Cs₂Zn₅Al₂V₂O₁₄ in P1̄, (001)-oriented surface
functional: ML-r2SCAN+U+rVV10
IP: 4.93 eV

Hg₃AsSe₄I in P6₃mc, (213̄0)-oriented surface
functional: ML-r2SCAN+rVV10
IP: 5.67 eV

zincblende AlSb, (110)-oriented surface
functional: ML-GGA-PBEsol
IP: 5.02 eV

SrCaRh4O8 in P2/c, (011) surface
functional: ML-r²SCAN
IP: 3.63 eV

LiRaB₃S₆ in Cc, (101)-oriented surface
functional: ML-r²SCAN
IP: 5.62 eV

RbHfReN₄ in R3̄m, (0001)-oriented surface
functional: ML-r2SCAN+rVV10
IP: 3.72 eV

Ba₃KSe₂O₃ in P2₁, (010)-oriented surface
functional: ML-r2SCAN+rVV10
IP: 3.02 eV

GeW2O8 in P2/c, (11-1) surface
functional: ML-r²SCAN
IP: 8.85 eV

CaSrAuSb in P4/nmm, (101) surface
functional: ML-r²SCAN
IP: 3.23 eV

MgZnGa₂I₅F₅ in C2/m, (201)-oriented surface
functional: ML-r²SCAN
IP: 6.53 eV

Mn(NO₃)₂ in C2/c, (010)-oriented surface
functional: ML-r2SCAN+U+rVV10
IP: 7.11 eV

RbScTe₂ in R3̄m, (101̄4)-oriented surface
functional: ML-r²SCAN
IP: 4.41 eV

Be₂In₂SeTe₄ in R3c, (112̄0)-oriented surface
functional: ML-r2SCAN+rVV10
IP: 5.49 eV

GeBO₃ in Cm, (001)-oriented surface
functional: ML-r2SCAN+rVV10
IP: 6.81 eV

La₈Ga₇Te₁₄PbSe₂ in C2/c, (111)-oriented surface
functional: ML-r2SCAN+rVV10
IP: 4.35 eV

K4AuICl2 in Fmmm, (012) surface
functional: ML-r2SCAN+rVV10
IP: 4.89 eV

W2Te3Se in Cmce, (001) surface
functional: ML-r2SCAN+rVV10
IP: 4.94 eV

NiV2MoO9 in C2/m, (111) surface
functional: ML-r2SCAN+U
IP: 8.10 eV

PtNi₂V₂O₈ in R3̄, (0001)-oriented surface
functional: ML-r2SCAN+U
IP: 6.18 eV

TlPt₃O₄ in Fm3̄m, (331)-oriented surface
functional: ML-r²SCAN
IP: 5.10 eV

CsVO₂(OH)₂ in C2, (110)-oriented surface
functional: ML-r2SCAN+rVV10
IP: 6.40 eV

Na2BaMgI6 in Pc, (10-1) surface
functional: ML-r²SCAN
IP: 6.34 eV

Sr₂BiGaO₆ in I4/m, (310)-oriented surface
functional: ML-r²SCAN
IP: 6.02 eV

BaPbTi₂O₆ in Amm2, (100)-oriented surface
functional: ML-r²SCAN
IP: 4.99 eV